Task: estimate the ML-r2SCAN on a learned potential's paths result for W vacancy hopping in Ta2W3 (I4/mmm) (path: the easiest).
Answer: barrier height for migration 2.48 eV

Task: estimate the ML-HSE06 on a learned potential's paths result for Cs vacancy hopping in Cs2MnGeS4 (Fddd) (ion charge: 1, path: the easiest).
Answer: barrier height for migration 0.45 eV

Task: estimate the ML-r2SCAN on a learned potential's paths result for Te hopping between interstitial positions in CoTi8Te8 (Pnma) (path: the easiest).
Answer: barrier height for migration 0.55 eV

Task: estimate the ML-r2SCAN on a learned potential's paths result for Sc vacancy hopping in ScTiRhPt (F-43m) (path: the easiest).
Answer: barrier height for migration 0.85 eV

Q: What does ML-r2SCAN on a learned potential's paths give for O migration by the vacancy mechanism in NaMoSiO5 (C2/c) (charge: -2, path: the easiest)?
A: The barrier height for migration is 0.70 eV.

Q: What does ML-r2SCAN on a learned potential's paths give for Au hopping between interstitial positions in Sr2AgAu3Ga4 (P-4m2) (path: the easiest)?
A: The barrier height for migration is 0.37 eV.

Q: What does ML-r2SCAN on a learned potential's paths give for Ag migration by the interstitial mechanism in BeAg2GeTeS5 (P-1) (charge: 1, path: the easiest)?
A: The barrier height for migration is 0.20 eV.

Task: estimate the ML-HSE06 on a learned potential's paths result for Se migration by the vacancy mechanism in Ba3HfSe5 (C2/c) (charge: -2, path: the easiest).
Answer: barrier height for migration 1.01 eV

Q: What does ML-r2SCAN on a learned potential's paths give for Ta migration by the vacancy mechanism in LiTaB3 (R-3m) (path: the easiest)?
A: The barrier height for migration is 3.52 eV.

Q: What does ML-HSE06 on a learned potential's paths give for Zn hopping between interstitial positions in ScZn3N4 (Cm) (ion charge: 3, path: the easiest)?
A: The barrier height for migration is 0.37 eV.

Q: What does ML-r2SCAN on a learned potential's paths give for O migration by the vacancy mechanism in CaZr4O4 (P2/m) (path: the easiest)?
A: The barrier height for migration is 2.35 eV.

Task: estimate the ML-r2SCAN on a learned potential's paths result for O vacancy hopping in CaSb2O6 (C2/m) (ion charge: -2, path: the easiest).
Answer: barrier height for migration 1.09 eV

Q: What does ML-HSE06 on a learned potential's paths give for La vacancy hopping in La5Ti2O12 (C2/m) (ion charge: 3, path: the easiest)?
A: The barrier height for migration is 1.93 eV.

Task: estimate the ML-r2SCAN on a learned potential's paths result for Mg vacancy hopping in CeMg7 (P3m1) (path: the easiest).
Answer: barrier height for migration 0.33 eV

Task: estimate the ML-r2SCAN+rVV10 on a learned potential's paths result for O migration by the interstitial mechanism in Ra3SnO (Pm-3m) (path: the easiest).
Answer: barrier height for migration 0.60 eV

Q: What does ML-HSE06 on a learned potential's paths give for Al hopping between interstitial positions in AlS (R-3m) (ion charge: 1, path: the easiest)?
A: The barrier height for migration is 0.90 eV.

Q: What does ML-r2SCAN on a learned potential's paths give for Sr migration by the interstitial mechanism in SrPtC2O4 (P-1) (charge: 2, path: the easiest)?
A: The barrier height for migration is 0.87 eV.

Task: estimate the ML-r2SCAN on a learned potential's paths result for Al hopping between interstitial positions in PrAl4Co2Si3 (P-62m) (path: the easiest).
Answer: barrier height for migration 0.67 eV

Q: What does ML-r2SCAN on a learned potential's paths give for Fe migration by the vacancy mechanism in Fe2O3 (Ia-3) (charge: 3, path: the easiest)?
A: The barrier height for migration is 1.41 eV.

Q: What does ML-r2SCAN on a learned potential's paths give for Al vacancy hopping in bcc Al (path: the easiest)?
A: The barrier height for migration is 0.56 eV.

Task: estimate the ML-HSE06 on a learned potential's paths result for Te vacancy hopping in Y2Bi4Te6S3 (Pnma) (ion charge: -2, path: the easiest).
Answer: barrier height for migration 0.94 eV

Task: estimate the ML-r2SCAN on a learned potential's paths result for Sr hopping between interstitial positions in SrAg2SiS4 (I222) (ion charge: 2, path: the easiest).
Answer: barrier height for migration 0.62 eV

Task: estimate the ML-r2SCAN+rVV10 on a learned potential's paths result for Te vacancy hopping in Mn2RuTe6 (P-31m) (path: the easiest).
Answer: barrier height for migration 1.13 eV

Q: What does ML-r2SCAN on a learned potential's paths give for Pb vacancy hopping in Pb3Ga3Ba2SbO14 (P321) (ion charge: 2, path: the easiest)?
A: The barrier height for migration is 1.87 eV.